Compound	Symmetry	Case	Functional	Remark	Result
monoclinic Pt$_2$ThNd$_2$	C2/m	-	ML-r²SCAN	-	free-carrier plasma frequency 2.74 eV
W(110) bonded to MgWO$_4$($\bar{1}$11)	-	-	ML-r2SCAN+rVV10 with HSE06 band edges	-	Schottky barrier height for electrons 0.84 eV
SnGeO4	I41md	Al on Sn's site	ML-r2SCAN with HSE06 band edges	further charges may be stable	acceptor level (-/0) above E$_v$ 0.92 eV
crystalline Ti3NbC4 on amorphous HfO2	-	-	ML-r²SCAN	a learned potential made the glass; this method failed a lab check	effective work function of the metal on the dielectric 4.44 eV